According to ML-r2SCAN, a V3W electrode on a-Al2O3 (remark: a learned potential made the glass) has a rigid work of separation of 3.0 J/m^2.

According to ML-r2SCAN, a crystalline Al3Re electrode on a-Al2O3 (remark: a learned potential made the glass) has a rigid work of separation of 2.0 J/m^2.

According to ML-r2SCAN, V3Ti on amorphous Al2O3 (remark: a learned potential made the glass) has a rigid work of separation of 3.6 J/m^2.

At the ML-r2SCAN level, TcSi3 on amorphous SiO2 (remark: a learned potential made the glass) shows a rigid work of separation of 0.5 J/m^2.

At the ML-r2SCAN level, a Hf3Zr electrode on a-Al2O3, interfacial oxygen 4.5 nm⁻² (remark: a learned potential made the glass) shows a rigid work of separation of 2.9 J/m^2.

According to ML-r2SCAN, a LuMo electrode on a-HfO2 (remark: a learned potential made the glass) has a rigid work of separation of 3.6 J/m^2.

At the ML-r2SCAN level, a largely disordered Sc3Ir electrode on a-ZrO2 (remark: a learned potential made the glass) shows a rigid work of separation of 4.8 J/m^2.

At the ML-r2SCAN level, a Pt3Mo electrode on a-HfO2, interfacial oxygen 2 nm⁻² (remark: a learned potential made the glass) shows a rigid work of separation of 2.6 J/m^2.

According to ML-r2SCAN, Be3Re on amorphous ZrO2 (remark: a learned potential made the glass) has a rigid work of separation of 3.5 J/m^2.

According to ML-r2SCAN, a LuMo electrode on a-SiO2 (remark: a learned potential made the glass) has a rigid work of separation of 2.7 J/m^2.

According to ML-r2SCAN, a V3Os electrode on a-SiO2 (remark: a learned potential made the glass) has a rigid work of separation of 2.2 J/m^2.

According to ML-r2SCAN, a NiPd electrode on a-SiO2 (remark: a learned potential made the glass) has a rigid work of separation of 0.5 J/m^2.

At the ML-r2SCAN level, a crystalline Zr3MoN4 electrode on a-ZrO2 (remark: a learned potential made the glass) shows a rigid work of separation of 2.7 J/m^2.

At the ML-r2SCAN level, NiW on amorphous ZrO2 (remark: a learned potential made the glass) shows a rigid work of separation of 2.6 J/m^2.

According to ML-r2SCAN, crystalline Tc3Mo on amorphous HfSiO4 (remark: a learned potential made the glass) has a rigid work of separation of 1.6 J/m^2.

At the ML-r2SCAN level, a crystalline AuTc electrode on a-Al2O3 (remark: a learned potential made the glass) shows a rigid work of separation of 1.1 J/m^2.

At the ML-r2SCAN level, crystalline Ru3Y on amorphous Al2O3 (remark: a learned potential made the glass) shows a rigid work of separation of 3.3 J/m^2.

At the ML-r2SCAN level, a crystalline AgPtC2 electrode on a-HfO2, interfacial oxygen 4.5 nm⁻² (remark: a learned potential made the glass) shows a rigid work of separation of 2.8 J/m^2.

According to ML-r2SCAN, a crystalline Zr3TaC4 electrode on a-HfO2, interfacial oxygen 7 nm⁻² (remark: a learned potential made the glass) has a rigid work of separation of 2.4 J/m^2.

At the ML-r2SCAN level, a BaNi electrode on a-HfO2 (remark: a learned potential made the glass) shows a rigid work of separation of 2.1 J/m^2.

According to ML-r2SCAN, a BaSi electrode on a-SiO2 (remark: a learned potential made the glass) has a rigid work of separation of 2.0 J/m^2.

At the ML-r2SCAN level, a Pb3W electrode on a-Al2O3, interfacial oxygen 7 nm⁻² (remark: a learned potential made the glass) shows a rigid work of separation of 1.9 J/m^2.

At the ML-r2SCAN level, a CaCo electrode on a-ZrO2 (remark: a learned potential made the glass) shows a rigid work of separation of 2.8 J/m^2.

At the ML-r2SCAN level, a Nb3Cu electrode on a-HfSiO4, interfacial oxygen 4.5 nm⁻² (remark: a learned potential made the glass) shows a rigid work of separation of 1.8 J/m^2.

According to ML-r2SCAN, a crystalline TaWN2 electrode on a-ZrO2 (remark: a learned potential made the glass) has a rigid work of separation of 1.4 J/m^2.

According to ML-r2SCAN, an Al3Ga electrode on a-Al2O3, interfacial oxygen 7 nm⁻² (remark: a learned potential made the glass) has a rigid work of separation of 3.1 J/m^2.

According to ML-r2SCAN, SbTl on amorphous SiO2 (remark: a learned potential made the glass) has a rigid work of separation of 0.1 J/m^2.

According to ML-r2SCAN, a crystalline WZrC2 electrode on a-SiO2 (remark: a learned potential made the glass) has a rigid work of separation of 1.0 J/m^2.

At the ML-r2SCAN level, Ni3Tl on amorphous SiO2 (remark: a learned potential made the glass) shows a rigid work of separation of 0.1 J/m^2.

According to ML-r2SCAN, a MoBe electrode on a-HfSiO4, interfacial oxygen 2 nm⁻² (remark: a learned potential made the glass) has a rigid work of separation of 1.8 J/m^2.

At the ML-r2SCAN level, a CuV electrode on a-ZrO2 (remark: a learned potential made the glass) shows a rigid work of separation of 2.1 J/m^2.